Estimates from a network trained on simulations

| crystal | symmetry | system | functional | remark | result |
|---|---|---|---|---|---|
| K4Mg2TiNiAs4 | I222 | V_As defect | ML-r2SCAN+rVV10 with HSE06 band edges | further charges may be stable | (+/0) thermodynamic transition level above the valence band edge 0.95 eV |
| Co2Rh2Pt | C2/m | - | ML-DFT (r2SCAN) | - | predicted E_gap 0.00 eV |
| LuUTi7Al7Fe16 | Cm | - | ML-DFT (r2SCAN) | - | predicted E_gap 0.00 eV |
| Cd3Te2Se | P3m1 | Sb on Te's site | an ML model of the study of a defect (r2SCAN, against HSE06's band edges) | further charges may be stable | energy of formation of the defect with the Fermi energy at the gap centre, in the growth limit that favours it 0.79 eV |
| cubic Na2S(111) grown on InSe(0001) [P6_3/mmc] | - | - | ML-r2SCAN+rVV10 with HSE06 band edges | - | barrier height for holes going from Na2S to InSe 0.57 eV |
| Ba2LaGaO6 | C2/m | - | ML-DFT (r2SCAN) | - | electronic dielectric permittivity ε_el (r2SCAN meta-GGA) 4.40 |
| Fm-3m LuS(100) on P-4m2 InGaP2(100) [zincblende (110)] | - | - | ML-r2SCAN+rVV10 with HSE06 band edges | this method failed a lab check | E_c − E_F at the interface 0.97 eV |
| CuScGeSe4 | I-4 | - | ML-HSE06 with spin-orbit coupling where it matters, averaged at 300 K, over all directions | - | HSE06 mean hole effective mass m_h* 1.74 m_0 |